Predictions of a model fitted to DFT for real and hypothetical materials

With ML-r2SCAN, we obtain for Rh3Te2 on ZnO(000-1) an interfacial energy γ of 1.19 J/m².
Calculations on the TaNi<sub>3</sub>/AlSb (110) metal-semiconductor junction with ML-r2SCAN yield an interfacial energy γ of 0.74 J/m².
With ML-r2SCAN, we obtain for the Ni<sub>2</sub>Si/ZnO (0001) metal-semiconductor junction an interfacial energy γ of 0.45 J/m².
With ML-r2SCAN, we obtain for the TiB<sub>2</sub>/AlGaN<sub>2</sub> (10-10) metal-semiconductor junction an interfacial energy γ of 1.98 J/m².